Estimates from a network trained on simulations.

We ran ML-r2SCAN with HSE06's shift on Al18.3Si13.2La11.1O31N26.4 glass (remark: a learned potential made the glass; this method failed a lab check) and found that its estimated Tauc gap is 4.34 eV. We ran ML-r²SCAN on tetragonal Pd12Fe2Al2Be (P4/mmm, tetragonal) and found that its estimated band gap is 0.00 eV. When rhombohedral YF3 (R-3c, rhombohedral) (evaluated at temperature T = 300 K) is calculated with ML-r²SCAN, the isotopically pure lattice thermal conductivity is 2.26 W/(m K). We ran ML-r²SCAN on orthorhombic TiUZnN4 (Cmmm, orthorhombic) and found that its bulk modulus is 197 GPa. When a crystalline Nb3Ru/Al2O3 stack is calculated with ML-r²SCAN (remark: a learned potential made the glass), the unrelaxed work of separation is 2.91 J/m². We ran ML-r2SCAN+rVV10 on triclinic NiNpY3K3S10 (P1, triclinic) and found that its electron effective mass is 8.2 electron masses. We ran ML-r²SCAN on amorphous In93Sb7 oxide (remark: a learned potential made the glass) and found that its static dielectric constant is 16.1. When rhombohedral SnPdLa (R3m, rhombohedral) is calculated with ML-r²SCAN, the plasma frequency is 2.59 eV. We ran ML-r2SCAN+rVV10 on Ta-Zr-Ti-O glass (cation ratio Ta:Zr:Ti = 67:26:7) (remark: a learned potential made the glass) and found that its Young's modulus is 102 GPa. We ran ML-r²SCAN on trigonal ScAuSeS (P3m1, trigonal) and found that its formation energy is -1.22 eV per atom. We ran ML-r²SCAN on Mg2ZnSe2S (Cmc21) and found that its electron effective mass is 0.217 electron masses. We ran ML-r²SCAN on the (10-2) surface plane of monoclinic Al3Ag6Zn (P2_1/m, monoclinic) and found that its work function is 4.50 eV. We ran ML-r2SCAN+rVV10 on monoclinic MgCa2Li3Sb3 (P2_1, monoclinic) (evaluated at temperature T = 300 K) and found that its isotopically pure lattice thermal conductivity is 2.66 W/(m K). When the (121) surface plane of tetragonal AlNaSiSe4 (I-4, tetragonal) is calculated with ML-r²SCAN, the ionization energy is 5.90 eV. When monoclinic AuAlScMgLaS6 (Cm, monoclinic) is calculated with ML-r²SCAN, the static dielectric constant is 15.6. When a dilute Al solute in Ta (Im-3m) is calculated with ML-r²SCAN, the heat of solution from its element is -0.41 eV.